Calculated results with some random noise added

compound & symmetry & system & theory & remark & result \\
\hline
monoclinic HfO2 & P21/c & Ba on Hf's site next to Ta on Hf's site & approximate HSE06 & the host may rearrange around Ba_Hf–Ta_Hf(+2); a lower state of Ba_Hf–Ta_Hf(+2) may be missing; the host may rearrange around Ba_Hf–Ta_Hf(+1) & +2/+1 thermodynamic level (from VBM) 0.22 eV \\
quartz (SiO2) & P3221 & P on Si's site next to Zr on Si's site & approximate HSE06 & the host may rearrange around P_Si–Zr_Si(-1) & ε(+1/-1) − E_V 5.94 eV \\
monoclinic Ga2O3 & - & carbon in place of one oxygen atom beside beryllium on the gallium site & approximate HSE06 & Be_Ga–C_O(+5) has rearranged away from the named sites; Be_Ga–C_O(+5) may not be converged & +5/+3 ionization level above the VBM 2.41 eV \\
silicon & - & B on the Si sublattice immediately neighbouring one B atom in place of a host Si atom & approximate HSE06 & - & ε(0/-2) − E_V 0.57 eV \\
α-Al2O3 & - & C substituting for Al in the first coordination shell of F substituting for O & approximate HSE06 & C_Al–F_O can rearrange into a lower defect & +2/+1 level relative to the VBM 4.71 eV \\
2H-AlN & - & Li at a site normally held by Al and a vacant N site side by side & approximate HSE06 & - & thermodynamic charge transition level (+1/0) from the valence band 1.71 eV \\
HfZrO4 & Pc & nearest-neighbor pair of a H interstitial and W at a Hf site, an ordered alloy & approximate HSE06 & - & ε(+3/+2) referenced to the valence band edge 2.8 eV \\
monoclinic ZrO2 & - & Mg substituting for Zr immediately neighbouring substitutional Ti on the Zr site & approximate HSE06 & the host may rearrange around Mg_Zr–Ti_Zr(+2); the host may rearrange around Mg_Zr–Ti_Zr(+1) & thermodynamic charge transition level (+2/+1) from the valence band 0.19 eV \\
4H-SiC & - & Si_C-C_i pair & approximate HSE06 & Si_C–C_i(+2) has rearranged away from the named sites & +2/0 ionization level above the VBM 1.83 eV \\
InGaZnO4 & P2/m & Li atom occupying a Zn site, an ordered alloy & approximate HSE06 & - & energy of the 0/-1 transition above the valence band top 0.6 eV \\